Surrogate-model predictions

4H-SiC, Al on Si's site next to Pt on C's site by ML-estimated HSE06 → charge-conserving binding energy for Al_Si(0) + Pt_C(+3) → Al_Si–Pt_C(+3) 2.24 eV
zinc-blende InP in F-43m, Al_In-Cl_i complex by ML-HSE06 (remark: shallow levels aren't counted) → ε(+1/-1) above the valence band maximum 0.89 eV